- calcium metagermanate (P-1, No. 2), nitrogen dopant on an oxygen site, at the chemical potential limit most favorable to the defect: ML-r²SCAN with HSE06 band edges (remark: further charges may be stable) formation energy at the VBM for charge state 0 2.94 eV
- As<sub>4</sub>BeSi<sub>2</sub>Zn (I-4, No. 82), gold dopant on a silicon site, at the chemical potential limit most favorable to the defect: ML-r²SCAN with HSE06 band edges (remark: further charges may be stable) formation energy at the VBM for charge state 0 1.86 eV
- ordered ZnSe<sub>0.75</sub>S<sub>0.25</sub> (R3m, No. 160), yttrium dopant on a zinc site, at the chemical potential limit most favorable to the defect: ML-r²SCAN with HSE06 band edges (remark: further charges may be stable) formation energy at the VBM for charge state 0 2.17 eV
- SrTiN2 (P4/nmm), interstitial H, in the growth that favours it most: ML-r²SCAN with HSE06 band edges (remark: further charges may be stable) formation energy at the VBM for charge state 0 1.32 eV
- ordered CdSe<sub>0.25</sub>S<sub>0.75</sub> (R3m, No. 160), indium dopant on a cadmium site, at the chemical potential limit most favorable to the defect: ML-r²SCAN+rVV10 with HSE06 band edges (remark: further charges may be stable) formation energy at the VBM for charge state 0 0.29 eV
- ordered Zn<sub>0.5</sub>Cd<sub>0.5</sub>S (P-4m2, No. 115), cadmium vacancy, at the chemical potential limit most favorable to the defect: ML-r²SCAN+rVV10 with HSE06 band edges (remark: further charges may be stable) formation energy at the VBM for charge state 0 2.52 eV
- BaAlSb (F-43m), Sb vacancy, in the growth that favours it most: ML-r²SCAN with HSE06 band edges (remark: further charges may be stable) formation energy at the VBM for charge state 0 1.89 eV
- Zn4TeSe3 (P-43m), Al on Zn's site, in the growth that favours it most: ML-r²SCAN+rVV10 with HSE06 band edges (remark: further charges may be stable) formation energy at the VBM for charge state 0 0.96 eV